Estimated by a model fitted to DFT

Formula & Symmetry & Case & Theory & Result \\
\hline
zinc-blende GaAs & F-43m & Al on the Ga sublattice directly beside a single Si atom replacing As & ML-estimated HSE06 & equilibrium binding energy at the valence band's top -0.09 eV \\
alpha-quartz SiO2 & P3221 & Lu on Si's site next to interstitial H & ML-HSE06 & neutral binding energy 5.85 eV \\
β-Ga2O3 & - & P_Ga-Cu_i complex & ML-HSE06 & binding energy with the Fermi level at the conduction band's bottom 1.06 eV \\
diamond cubic Si & Fd-3m & S-on-Si substitution paired with an interstitial Co atom at nearest-neighbour distance & surrogate HSE06 & binding energy evaluated at mid-gap 0.56 eV \\